Estimates for ideal, clean interfaces

1. cubic HfN(100)/cubic AuZn(100) junction: surrogate r2SCAN+rVV10 W_sep 2.43 J m-2
2. rhombohedral MoB2(10-11)/hexagonal InN(10-10) junction: surrogate r2SCAN+rVV10 (remark: this method failed a lab check: work of separation) W_sep 2.84 J m-2
3. P4/mmm TiAlN2(001) [rock salt (100)] on Pm-3m TbMg(100): surrogate r2SCAN+rVV10 W_sep 2.3 J m-2
4. tetragonal Sn(110)/monoclinic ZrTe3(001) junction: surrogate r2SCAN+rVV10 W_sep 0.53 J m-2
5. antifluorite Ir2P(110)/tetragonal Ga2Te5(101) junction: surrogate r2SCAN+rVV10 (remark: this method failed a lab check: work of separation) W_sep 1.73 J m-2
6. orthorhombic Co2Si(100)/C15 YNi2(100) junction: surrogate r2SCAN+rVV10 W_sep 3.88 J m-2
7. cubic TbHg(100)/tetragonal TiH2(101) junction: surrogate r2SCAN+rVV10 W_sep 2.3 J m-2
8. Fm-3m Au(100) on P4/mmm NbRu(101): surrogate r2SCAN+rVV10 W_sep 3.57 J m-2